Formula & Symmetry & Case & Method & Remark & Result \\
\hline
GeSiTe$_3$(010) slab & #66 & - & ML-r2SCAN+rVV10 & - & surface energy 0.15 J/m² \\
AgTi$_6$V$_3$NSe$_{17}$ & #8 & - & ML-r2SCAN & - & predicted E$_{gap}$ 0.00 eV \\
NiSb$_2$ (010)/Au (111) & - & - & ML-r2SCAN+rVV10 & this method failed a lab check & ideal work of separation 1.52 J/m² \\
Sr$_6$Ca$_6$Bi$_4$Sb$_2$PN & #166 & substitutional germanium on the phosphorus site & ML-HSE06 & further charges may be stable & (0/−) thermodynamic transition level above the valence band edge 0.35 eV \\
Os (0001)/single-layer InSe contact & - & - & ML-r2SCAN+rVV10 & - & W$_{ad}$ (unrelaxed) 2.15 J/m² \\
Ni$_2$P$_2$O$_7$ & #12 & - & ML-r2SCAN+U and HSE06 & - & optical permittivity ε$_{opt}$ 3.09 \\
CrSb(PO$_4$)$_2$(001) slab & #11 & from the bulk band edges & ML-HSE06 & - & ionization potential 8.79 eV \\
intermetallic NiTi$_2$Pt$_6$ & #12 & - & ML-HSE06 & - & predicted E$_{gap}$ 0.00 eV \\
Rh2Sb on GaAs(110) & - & - & ML-r2SCAN & - & interfacial energy 0.48 J/m² \\
ScSiTe3 & R-3 & interstitial H & an ML model of the study of a defect (r2SCAN+rVV10, against HSE06's band edges) & further charges may be stable & E$_{form}$ (mid-gap Fermi level, growth conditions favoring the defect) 1.59 eV \\
Ac4La6Nb3N9 & Fmm2 & - & ML-r2SCAN & - & bulk modulus K 99 GPa \\
intermetallic TcFe$_5$Al$_4$ & #47 & - & ML-r2SCAN & - & bulk modulus K 137 GPa \\